Values estimated by a neural network for real and hypothetical materials

We ran ML-r2SCAN+rVV10 with HSE06 band edges on the As(0001)/monolayer GaTe contact (remark: this method failed a lab check) and found that its electron barrier is 0.68 eV.